Estimates, from a fitted model

For each compound: ML-estimated Debye temperature [K]; ML-estimated thermal conductivity [W/(m K)]; ML-estimated average atomic volume [Å³ per atom]; ML-estimated formation enthalpy [eV/at.]; ML-estimated elastic modulus E [GPa]
ZrP1.67S0.33 478 8.8 17.19 -1.2 190
Na$_2$SiAs$_2$ 245 2.13 24.1 -0.46 35
YbIr$_3$Ge$_7$ 296 2.49 17.06 -0.49 160
Cr$_4$GeTe$_7$ 209 1.51 25.2 -0.35 59
CdCo3C 415 14.8 11.28 0.08 220
CaZn$_3$Cu$_2$ 330 63 16.73 -0.24 100
Nb0.04Ta0.96C0.98 598 53 10.99 -0.74 512
KNd$_{1.8}$Gd$_{0.2}$AgS$_4$ 245 1.26 25.0 -1.8 65